Rough figures, taken from calculations and perturbed at random

{"formula": "wurtzite GaN", "sg": "P63mc", "case": "Ga vacancy paired with the Si-on-Ga substitution at nearest-neighbour distance", "xc": "approximate HSE06", "binding energy (positive if they attract) (between neutral defects) [eV]": 2.45}
{"formula": "alpha-quartz SiO2", "sg": "P3221", "case": "Hf substituting for Si next to the C_O substitutional defect", "xc": "approximate HSE06", "remark": "C_O–Hf_Si(+4) can rearrange into a lower defect; C_O–Hf_Si(+4) has rearranged away from the named sites; C_O–Hf_Si(+4) may not be converged; the host may rearrange around C_O–Hf_Si(+4)", "binding energy (Fermi level at the valence band's top) [eV]": 2.55}
{"formula": "2H-MoS2", "sg": "P63/mmc", "case": "vacancy left by a missing Mo atom adjacent to a single Nb atom replacing Mo", "xc": "approximate HSE06", "neutral-state association energy [eV]": 0.1}
{"formula": "4H-SiC", "sg": "P63mc", "case": "complex of fluorine on the carbon site and phosphorus substituting for carbon", "xc": "approximate HSE06", "E_B (neutral) [eV]": 1.96}
{"formula": "β-Ga2O3", "case": "S on O's site next to a vacancy of Ga", "xc": "approximate HSE06", "remark": "S_O–v_Ga can rearrange into a lower defect; v_Ga can rearrange into a lower defect", "charge-conserving binding energy for S_O(0) + v_Ga(-3) → S_O–v_Ga(-3) [eV]": 0.8}